Learned estimates of DFT results for possibly hypothetical materials

La₀.₆₄Hf₀.₁₉Ti₀.₁₇O₁.₆₈ glass by ML-r2SCAN+rVV10 (remark: a learned potential made the glass) => formation energy per atom -3.7 eV per atom